Machine-learning estimates, not calculations

## orthorhombic perovskite SrRuO3(010) deposited on tetragonal NbAs(001)
estimated r²SCAN+rVV10 results
work of separation: 4.58 J/m²

## orthorhombic Si2N2O(110) deposited on orthorhombic MgTi2O5(110)
estimated r²SCAN+rVV10 results
work of separation: 2.07 J/m²

## Cmmm BiTi8O7(010) on Ibam SiSe2(010)
estimated r²SCAN+rVV10 results
remark: this method failed a lab check: work of separation
work of separation: 0.46 J/m²

## tetragonal AgAlS2(101) deposited on monoclinic MgGeO3(110)
estimated r²SCAN+rVV10 results
work of separation: 0.99 J/m²

## hexagonal SrAs(10-10) deposited on spinel ZnRh2O4(110)
estimated r²SCAN+rVV10 results
work of separation: 3.39 J/m²

## cubic Co2MnSi(111) deposited on tetragonal TiAl3(112)
estimated r²SCAN+rVV10 results
work of separation: 3.9 J/m²

## Cmcm ScGe(010) on Pnma Pt3Ge2(001)
estimated r²SCAN+rVV10 results
work of separation: 2.22 J/m²

## RuAl(110) on CaCO3(10−14) (calcite structure)
estimated r²SCAN+rVV10 results
remark: this method failed a lab check: a work of adhesion's change between two substrates
work of separation: 0.7 J/m²

## hexagonal Nb3Se4(10-10) deposited on orthorhombic inverse perovskite Sr3SiO(100)
estimated r²SCAN+rVV10 results
remark: this method failed a lab check: work of separation
work of separation: 1.19 J/m²

## I4/mcm Nb5Ge3(110) on P63/mmc Zr(10-11)
estimated r²SCAN+rVV10 results
work of separation: 3.72 J/m²

## cubic TiIr3(111) deposited on triclinic CaGe2O5(010)
estimated r²SCAN+rVV10 results
remark: this method failed a lab check: work of separation
work of separation: 1.44 J/m²

## kesterite-type Cu2ZnGeTe4(001) deposited on tetragonal Ba2CaWO6(001)
estimated r²SCAN+rVV10 results
work of separation: 1.12 J/m²

## Pm-3m YZn(110) on Cmcm Ta3N5(110)
estimated r²SCAN+rVV10 results
remark: this method failed a lab check: work of separation
work of separation: 2.09 J/m²

## CaF2-type NiSi2(111) deposited on trigonal Li2ZrF6(10-11)
estimated r²SCAN+rVV10 results
remark: this method failed a lab check: work of separation
work of separation: 0.26 J/m²

## tetragonal Mo2N(100) deposited on CaCu5-type ThIr5(10-10)
estimated r²SCAN+rVV10 results
work of separation: 4.08 J/m²

## orthorhombic HfSi2(010) deposited on tetragonal MnPd(110)
estimated r²SCAN+rVV10 results
work of separation: 3.47 J/m²

## Fm-3m Al(100) on R-3 ZnTiO3(0001)
estimated r²SCAN+rVV10 results
remark: this method failed a lab check: work of separation
work of separation: 1.14 J/m²

## Pnnm NiSb2(101) on Fd-3m ZrW2(111)
estimated r²SCAN+rVV10 results
work of separation: 3.2 J/m²

## MoB(110) covered by V(110)
estimated r²SCAN+rVV10 results
remark: this method has passed no lab check, and failed one on pairs that react
work of separation: 5.16 J/m²

## P6/mmm YGa2(0001) on P63/mmc Ru(10-10)
estimated r²SCAN+rVV10 results
work of separation: 3.71 J/m²

## cubic BAs(110) deposited on tetragonal KInTe2(100)
estimated r²SCAN+rVV10 results
work of separation: 0.5 J/m²

## B2 NdCd(111) deposited on rhombohedral Cs2O(0001)
estimated r²SCAN+rVV10 results
remark: this method failed a lab check: work of separation
work of separation: 0.63 J/m²

## cubic Pd3Sn(100) deposited on tetragonal LaCuOS(102)
estimated r²SCAN+rVV10 results
remark: this method failed a lab check: work of separation
work of separation: 1.67 J/m²

## body-centered cubic Nb(100) deposited on β-Li3Sb(100)
estimated r²SCAN+rVV10 results
remark: this method failed a lab check: work of separation
work of separation: 1.44 J/m²

## D8m V5Si3(101) deposited on tetragonal MoSi2(101)
estimated r²SCAN+rVV10 results
work of separation: 3.99 J/m²

## cubic CdF2(111) deposited on cubic BeS(110)
estimated r²SCAN+rVV10 results
work of separation: 1.44 J/m²

## Cmcm Zr3AlN(001) on P6/mmm TaB2(10-11)
estimated r²SCAN+rVV10 results
work of separation: 3.24 J/m²

## trigonal ZrTe2(0001) deposited on cubic CoAl(111)
estimated r²SCAN+rVV10 results
work of separation: 2.39 J/m²

## orthorhombic MoP2(010) deposited on NaCl-type TbTe(100)
estimated r²SCAN+rVV10 results
work of separation: 1.37 J/m²

## P63/mmc Sr(10-11) on Pnma Ni3B(010)
estimated r²SCAN+rVV10 results
work of separation: 2.69 J/m²

## orthorhombic Na2PtO2(001) deposited on orthorhombic BaSiN2(010)
estimated r²SCAN+rVV10 results
work of separation: 1.04 J/m²

## monoclinic Ni3Sn4(20-1) deposited on NaCl-type NdS(100)
estimated r²SCAN+rVV10 results
work of separation: 1.56 J/m²